Estimates, from a fitted model

ML-estimated static dielectric constant
NdPrO3, 25.7
YbTaZrO6, 23.2
Ca10Tm3Mn2Sb3O26, 16.9
Pb0.96Sn0.04Se, 279
O6SmSr2V, 18.8
Ca4YBi3O10, 20.9
Ba2Sr3Sb4O15, 16.4
NdEuSmV3O12, 11.8
BSbO4 (No. 136), 8.8
RbCd2Cl5, 8.6
Nd2MgMnO6 (No. 14), 19.6
YbTiSbS6, 41.8
TbCdAsO, 25.2
Lu2MgCd4CoSe9, 12.1
Ca4Ta2O9, 15.0